Approximate values from a learned model for possibly hypothetical materials (not first-principles results).

Calculations on O<sub>2</sub>Se<sub>2</sub>Au<sub>4</sub>Al (space group I4/mmm, no. 139) with ML-DFT-r2SCAN yield a hyperbolic window width of 0.229 eV.

With ML-DFT-r2SCAN, we obtain for Ni<sub>2</sub>La<sub>3</sub>Si<sub>4</sub> (space group C2/m, no. 12) a hyperbolic window width of 0.000 eV.

Calculations on Al<sub>2</sub>ZnAg<sub>3</sub> (space group Pmmn, no. 59) with ML-DFT-r2SCAN yield a hyperbolic window width of 0.000 eV.

With ML-DFT-r2SCAN, we obtain for CaIr3Re2 (space group P6/mmm) a hyperbolic window width of 0.000 eV.

Calculations on Co<sub>3</sub>MoHf<sub>2</sub> (space group P6<sub>3</sub>/mmc, no. 194) with ML-DFT-r2SCAN yield a hyperbolic window width of 0.000 eV.

With ML-DFT-r2SCAN, we obtain for Mg2Hg (space group P-62m) a hyperbolic window width of 0.000 eV.

Calculations on AlGa<sub>2</sub>Pd<sub>4</sub>Ca (space group R-3m, no. 166) with ML-DFT-r2SCAN yield a hyperbolic window width of 0.000 eV.

With ML-DFT-r2SCAN, we obtain for GaAgPd<sub>2</sub>Ca<sub>2</sub> (space group Ibam, no. 72) a hyperbolic window width of 0.000 eV.

Calculations on YMoAl5 (space group P4/mmm) with ML-DFT-r2SCAN yield a hyperbolic window width of 0.000 eV.

With ML-DFT-r2SCAN, we obtain for CuPt<sub>3</sub>Er<sub>2</sub>Si<sub>4</sub> (space group P-4m2, no. 115) a hyperbolic window width of 0.000 eV.

With ML-DFT-r2SCAN, we obtain for Ni<sub>4</sub>MgLa<sub>2</sub>Ge<sub>3</sub> (space group P-4m2, no. 115) a hyperbolic window width of 0.000 eV.

With ML-DFT-r2SCAN, we obtain for AlGaCu<sub>2</sub>Ca (space group P4/nmm, no. 129) a hyperbolic window width of 0.000 eV.

Calculations on In<sub>4</sub>AuCo<sub>2</sub> (space group R-3m, no. 166) with ML-DFT-r2SCAN yield a hyperbolic window width of 0.000 eV.

Calculations on Bi<sub>2</sub>Au<sub>2</sub>Cs (space group P2<sub>1</sub>/m, no. 11) with ML-DFT-r2SCAN yield a hyperbolic window width of 0.000 eV.

Calculations on Al<sub>2</sub>Ag<sub>2</sub>Nd (space group I4/mmm, no. 139) with ML-DFT-r2SCAN yield a hyperbolic window width of 0.000 eV.

With ML-DFT-r2SCAN, we obtain for NiTcSi<sub>2</sub> (space group P1, no. 1) a hyperbolic window width of 0.000 eV.

With ML-DFT-r2SCAN, we obtain for In<sub>4</sub>Zn<sub>3</sub> (space group Cm, no. 8) a hyperbolic window width of 0.000 eV.

With ML-DFT-r2SCAN, we obtain for Zn<sub>8</sub>Cu<sub>2</sub>Ni<sub>3</sub> (space group Cmmm, no. 65) a hyperbolic window width of 0.000 eV.

With ML-DFT-r2SCAN, we obtain for Sn<sub>4</sub>Cu<sub>4</sub>Ti<sub>3</sub> (space group Immm, no. 71) a hyperbolic window width of 0.000 eV.

With ML-DFT-r2SCAN, we obtain for Rh<sub>4</sub>NiSi<sub>2</sub> (space group R-3m, no. 166) a hyperbolic window width of 0.000 eV.

With ML-DFT-r2SCAN, we obtain for Ir<sub>3</sub>Cu<sub>4</sub>Al<sub>9</sub>ZrCs (space group P6/mmm, no. 191) a hyperbolic window width of 0.000 eV.

Calculations on MgBe4Ga3Pt8 (space group R3m) with ML-DFT-r2SCAN yield a hyperbolic window width of 0.000 eV.

Calculations on TiGa4 (space group I41/a) with ML-DFT-r2SCAN yield a hyperbolic window width of 0.000 eV.

With ML-DFT-r2SCAN, we obtain for CuNi<sub>3</sub>Ca<sub>2</sub>Ge<sub>4</sub> (space group P-4m2, no. 115) a hyperbolic window width of 0.000 eV.

With ML-DFT-r2SCAN, we obtain for MgSbPPd<sub>3</sub> (space group C2/m, no. 12) a hyperbolic window width of 0.000 eV.

Calculations on Be<sub>3</sub>MgY<sub>16</sub>La<sub>4</sub> (space group P6/mmm, no. 191) with ML-DFT-r2SCAN yield a hyperbolic window width of 0.000 eV.

Calculations on In<sub>4</sub>CuPt<sub>3</sub> (space group I4/mmm, no. 139) with ML-DFT-r2SCAN yield a hyperbolic window width of 0.000 eV.

With ML-DFT-r2SCAN, we obtain for Rh<sub>5</sub>Ta<sub>4</sub>Zr (space group P4/mmm, no. 123) a hyperbolic window width of 0.000 eV.

With ML-DFT-r2SCAN, we obtain for MgGaPd<sub>2</sub>Ca (space group I-4m2, no. 119) a hyperbolic window width of 0.000 eV.

Calculations on MoMnV<sub>2</sub>O<sub>8</sub> (space group Cmmm, no. 65) with ML-r2SCAN+U yield a hyperbolic window width of 0.021 eV.

Calculations on NbS<sub>3</sub> (space group P2<sub>1</sub>/m, no. 11) with ML-r2SCAN+rVV10 yield a hyperbolic window width of 0.744 eV.

With ML-DFT-r2SCAN, we obtain for SrAcMg11Pd3 (space group I41/amd) a hyperbolic window width of 0.000 eV.